These calculated values have been blurred a little, so none is exact.

With approximate HSE06, the binding energy of the complex for neutral pair from neutral constituents (isolated defects minus complex) for a complex of Ti at the Al position and Li at the Al position (TiAl–LiAl) in wurtzite aluminum nitride is 3.21 eV.
In approximate HSE06, the migration barrier in the (0 0 1) plane associated with Cu interstitial migration in rhombohedral lithium tantalate (singly positive) is 0.5 eV.
Our approximate HSE06 + SOC estimate of the conduction band offset E$_{c}$(In$_{0.0625}$Al$_{0.25}$Ga$_{0.6875}$As$_{0.5}$P$_{0.5}$) − E$_{c}$(GaAs) for the interface of GaAs with In$_{0.0625}$Al$_{0.25}$Ga$_{0.6875}$As$_{0.5}$P$_{0.5}$ (substrate: GaAs(001)) is about 0.47 eV.
For P migration by the interstitial mechanism in ZnO (P63mc, wurtzite, charge +3) (remark: In r2SCAN a form with the displaced host atom further from the guest, or the host further rearranged, lies up to 0.3 eV below the lowest compact form; At the lowest form or the saddle a carrier is only weakly bound, and spreads over much of the supercell), the three-dimensional diffusion barrier (upper limit) expected from approximate r2SCAN is about 1.23 eV.
According to approximate HSE06, the highest solute-jump saddle-point energy E$_{sp}$ for Ga-vacancy-assisted migration of Ga-site Be in zincblende gallium antimonide (net charge -4) (remark: The guest and the vacancy have formal charges of one sign, so they may repel, and be kept together only by the definition) equals about 1.94 eV.
Next is a complex of a substitutional Sb atom and a substitutional N atom (SbSi–NSi) in diamond cubic silicon, where approximate HSE06 puts the binding energy of the complex for neutral pair from neutral constituents (isolated defects minus complex) at about 1.3 eV.
System: a complex of Ti at the Al position and Si at the Al position (TiAl–SiAl) in wurtzite aluminum nitride (P6$_{3}$mc); functional: approximate HSE06; transition level ε(2+/+) measured down from the CBM: 3.12 eV.
In the case of Al on In's site next to Mo on In's site in bixbyite In2O3 (Ia-3), the binding energy of the complex for neutral pair from neutral constituents (isolated defects minus complex) from approximate HSE06 is about 0.4 eV.
With approximate r2SCAN+rVV10 with HSE06 band edges, the valence band offset E$_{v}$(AlP) − E$_{v}$(ScNiSb) for the cubic AlP(110)/cubic ScNiSb(110) heterointerface is -1.27 eV.
Approximate HSE06 transition level ε(−/2−) measured from the VBM for La on Ca's site next to a vacancy of Ca in CaF2 (Fm-3m) (remark: at or just beyond a band edge in HSE06): about 9.5 eV.
